Surrogate-model predictions

formula & symmetry & case & functional & remark & result \\
\hline
aluminum arsenide & - & vacancy-mediated chlorine diffusion on the arsenic sublattice, triply positive & ML-estimated r2SCAN & - & migration barrier 2.43 eV \\
cubic boron arsenide & F$\bar{4}$3m, no. 216 & complex of sodium in an interstitial position and carbon incorporated on the arsenic sublattice & estimated HSE06 & - & E$_{bind}$ for C$_{\mathrm{As}}$ (q = -1) + Na$_{\mathrm{i}}$ (q = +1) → (C$_{\mathrm{As}}$-Na$_{\mathrm{i}}$) (q = 0) (positive if bound) 0.67 eV \\
HfO2 & Pca21 & F on O's site next to S on O's site & surrogate HSE06 & - & E$_{bind}$ for F$_{\mathrm{O}}$ (q = -1) + S$_{\mathrm{O}}$ (q = 0) → (F$_{\mathrm{O}}$-S$_{\mathrm{O}}$) (q = -1) (positive if bound) 0.47 eV \\
ordered zinc-blende GeSi & - & cadmium diffusing interstitially, doubly positive & ML-r2SCAN & - & migration barrier 0.48 eV \\
baddeleyite (zirconium dioxide) & - & complex of carbon in an interstitial position and fluorine incorporated on the oxygen sublattice & ML-estimated HSE06 & - & E$_{bind}$ for F$_{\mathrm{O}}$ (q = +1) + C$_{\mathrm{i}}$ (q = 0) → (F$_{\mathrm{O}}$-C$_{\mathrm{i}}$) (q = +1) (positive if bound) 0.21 eV \\
aluminum nitride & - & complex of selenium incorporated on the nitrogen sublattice and magnesium incorporated on the aluminum sublattice & ML-estimated HSE06 & - & E$_{bind}$ for Mg$_{\mathrm{Al}}$ (q = -1) + Se$_{\mathrm{N}}$ (q = +1) → (Mg$_{\mathrm{Al}}$-Se$_{\mathrm{N}}$) (q = 0) (positive if bound) 0.78 eV \\
cubic Y2O3 & Ia-3 & interstitial Ni next to interstitial vanadium (V, which isn't a vacancy) & ML-HSE06 & - & E$_{bind}$ for Ni$_{\mathrm{i}}$ (q = +2) + vanadium$_{\mathrm{i}}$ (q = +3) → (Ni$_{\mathrm{i}}$-vanadium$_{\mathrm{i}}$) (q = +5) (positive if bound) -1.52 eV \\
β-gallium(III) oxide & C2/m, no. 12 & complex of chromium in an interstitial position and nitrogen incorporated on the oxygen sublattice & ML-predicted HSE06 & - & E$_{bind}$ for N$_{\mathrm{O}}$ (q = -1) + Cr$_{\mathrm{i}}$ (q = +2) → (N$_{\mathrm{O}}$-Cr$_{\mathrm{i}}$) (q = +1) (positive if bound) 1.51 eV \\
α-aluminum oxide & - & complex of tin incorporated on the aluminum sublattice and arsenic incorporated on the aluminum sublattice & estimated HSE06 & - & E$_{bind}$ for neutral pair from neutral constituents (positive if bound) 0.58 eV \\
hexagonal lanthana & P$\bar{3}$m1, no. 164 & complex of chlorine in an interstitial position and gallium incorporated on the oxygen sublattice & surrogate HSE06 & shallow levels aren't counted & (−1/0) CTL above the VBM 3.28 eV \\
sinoite (disilicon dinitride oxide) & - & complex of hydrogen in an interstitial position and a nitrogen vacancy defect & estimated HSE06 & - & E$_{bind}$ for neutral pair from neutral constituents (positive if bound) 4.28 eV \\
zircon-type ZrSiO$_{4}$ & - & bismuth diffusing interstitially, singly negative & ML-r2SCAN & - & migration barrier 0.41 eV \\